Estimated by a model fitted to DFT

IGZO (space group P2/m), nearest-neighbor Ti$_{\mathrm{In}}$–Mn$_{\mathrm{Ga}}$ pair, an ordered alloy; ML-predicted DFT-HSE06; association energy (> 0 is attractive) for Mn$_{\mathrm{Ga}}$[+1] + Ti$_{\mathrm{In}}$[+1] ⇌ (Mn$_{\mathrm{Ga}}$–Ti$_{\mathrm{In}}$)[+2] -0.22 eV